Estimated by a model fitted to DFT

| Compound | Method | Remark | Work of separation [J/m²] |
|---|---|---|---|
| F-43m AlP(110) on I4/mmm RbAgO(110) | estimated r2SCAN+rVV10 | - | 0.48 |
| Im-3m Nb(100) on Fm-3m Co2FeSi(111) | estimated r2SCAN+rVV10 | - | 4.98 |
| tetragonal Ni₂B (101)/hexagonal Hf₅Ge₃ (10-11) | estimated r2SCAN+rVV10 | - | 4.28 |
| orthorhombic Ca₃SiO (110)/orthorhombic Pb₃O₄ (110) | estimated r2SCAN+rVV10 | - | 1.63 |
| I4/mmm Ca4As2O(001) on P-3m1 Er2O2Se(0001) | estimated r2SCAN+rVV10 | - | 0.73 |
| trigonal TiTe₂ (0001)/rhombohedral GaF₃ (0001) | estimated r2SCAN+rVV10 | this method failed a lab check: work of separation | 0.19 |
| tetragonal MnPt (110)/cubic Rh (100) | estimated r2SCAN+rVV10 | - | 4.55 |
| cubic RuAl (110)/orthorhombic SrHfO₃ (001) | estimated r2SCAN+rVV10 | this method failed a lab check: work of separation | 1.65 |
| cubic Cs (100)/cubic Cu₃Au (100) | estimated r2SCAN+rVV10 | - | 1.1 |
| tetragonal AgGaSe₂ (101)/tetragonal CuBSe₂ (101) | estimated r2SCAN+rVV10 | - | 0.78 |
| trigonal SiTe₂ (0001)/hexagonal WC (11-20) | estimated r2SCAN+rVV10 | - | 1.79 |
| hexagonal WC (11-20)/cubic Ag (110) | estimated r2SCAN+rVV10 | - | 2.4 |
| P4/mmm FePd(101) on Pnnm FeSe2(010) | estimated r2SCAN+rVV10 | this method failed a lab check: work of separation | 2.09 |
| hexagonal NiSb (0001)/tetragonal VNi₃ (112) | estimated r2SCAN+rVV10 | - | 3.91 |
| Cmcm YGe3(010) on P-6m2 MoC(10-10) | estimated r2SCAN+rVV10 | - | 3.38 |
| rhombohedral Pt₂Te₃ (0001)/tetragonal W₂B (211) | estimated r2SCAN+rVV10 | - | 1.75 |